Estimated by a model fitted to DFT

## rhombohedral Ba3Nb2O8 (01-12)/orthorhombic RuP2 (001) interface
ML-estimated r2SCAN+rVV10 results
work of separation (WoS): 1 J m-2

## tetragonal SrHCl (001)/hexagonal CdS (10-10) interface
ML-estimated r2SCAN+rVV10 results
work of separation (WoS): 0.4 J m-2

## Im-3m Fe(110) on P-421m BaS3(100)
ML-estimated r2SCAN+rVV10 results
remark: this method failed a lab check: work of separation
work of separation (WoS): 2.5 J m-2

## tetragonal Si3Ge (110) [diamond structure (100)]/loellingite FeAs2 (010) interface
ML-estimated r2SCAN+rVV10 results
work of separation (WoS): 2.2 J m-2

## orthorhombic SrHfO3 (010)/cubic perovskite KTaO3 (110) interface
ML-estimated r2SCAN+rVV10 results
work of separation (WoS): 1.3 J m-2

## orthorhombic Pt2Ge3 (201)/β-CdUO4 (010) interface
ML-estimated r2SCAN+rVV10 results
remark: this method failed a lab check: work of separation
work of separation (WoS): 1 J m-2

## cubic YIr2 (111)/orthorhombic Ti6Ge5 (110) interface
ML-estimated r2SCAN+rVV10 results
work of separation (WoS): 4.3 J m-2

## R-3m Ba3As2O8(01-12) on P-4m2 AlInP2(100) [zincblende (110)]
ML-estimated r2SCAN+rVV10 results
work of separation (WoS): 1.4 J m-2

## hexagonal NbAu2 (11-20)/cubic Ba2MgWO6 (110) interface
ML-estimated r2SCAN+rVV10 results
remark: this method failed a lab check: work of separation
work of separation (WoS): 2.2 J m-2

## tetragonal CoSn2 (100)/orthorhombic ScGe2 (010) interface
ML-estimated r2SCAN+rVV10 results
work of separation (WoS): 1.7 J m-2

## tetragonal Mo2B (101)/hexagonal MoS2 (0001) interface
ML-estimated r2SCAN+rVV10 results
remark: this method failed a lab check: work of separation
work of separation (WoS): 1.5 J m-2

## cubic LaPd3 (111)/hexagonal Sc2O2S (0001) interface
ML-estimated r2SCAN+rVV10 results
remark: this method failed a lab check: work of separation
work of separation (WoS): 1.1 J m-2

## cubic TaC (100)/cubic PbS (111) interface
ML-estimated r2SCAN+rVV10 results
remark: this method failed a lab check: work of separation
work of separation (WoS): 0.6 J m-2

## orthorhombic Cu2SnTe3 (101)/α-Li3N (11-20) interface
ML-estimated r2SCAN+rVV10 results
remark: this method failed a lab check: work of separation
work of separation (WoS): 1.4 J m-2

## rhombohedral Sb (0001)/orthorhombic GeSe (001) interface
ML-estimated r2SCAN+rVV10 results
remark: this method failed a lab check: work of separation
work of separation (WoS): 0.3 J m-2

## B3 AlSb (110)/cubic CuI (110) interface
ML-estimated r2SCAN+rVV10 results
work of separation (WoS): 0.9 J m-2

## I4/mmm TiH2(112) on Fm-3m CdF2(110)
ML-estimated r2SCAN+rVV10 results
remark: this method failed a lab check: work of separation
work of separation (WoS): 1.7 J m-2

## D0a Cu3Al (100)/AlB2-type YbSi2 (11-21) interface
ML-estimated r2SCAN+rVV10 results
work of separation (WoS): 2.3 J m-2

## scheelite-type CaZnF4 (112)/cubic PbS (111) interface
ML-estimated r2SCAN+rVV10 results
work of separation (WoS): 0.3 J m-2

## hexagonal WSe2 (0001)/rhombohedral LaCuO2 (11-20) interface
ML-estimated r2SCAN+rVV10 results
work of separation (WoS): 0.4 J m-2

## P63/mmc WB2(0001) on Fm-3m ZrO2(111)
ML-estimated r2SCAN+rVV10 results
remark: this method failed a lab check: work of separation
work of separation (WoS): 2.1 J m-2

## cubic LaPb3 (111)/wurtzite CuI (10-10) interface
ML-estimated r2SCAN+rVV10 results
remark: this method failed a lab check: work of separation
work of separation (WoS): 0.6 J m-2

## La (001)/W-ended W2B (001) interface
ML-estimated r2SCAN+rVV10 results
remark: this method has passed no lab check, and failed one on pairs that react
interfacial cleavage energy: 3 J m-2

## orthorhombic SrBi2Ta2O9 (110)/cubic RbAu (110) interface
ML-estimated r2SCAN+rVV10 results
work of separation (WoS): 0.9 J m-2